Machine-learning estimates for possibly hypothetical materials

At the ML-r²SCAN level, Zn₁₃Ga₂O₁₆ [R3m, #160] shows a mean lattice thermal conductivity with one isotope of each element at 300 K by the Boltzmann equation in r2SCAN of 22 W/(m K). According to ML-r²SCAN, a neutral tin vacancy in Ti₁₉Sn [P4/m, #83] (Sn-rich conditions) has a formation energy of 3.7 eV.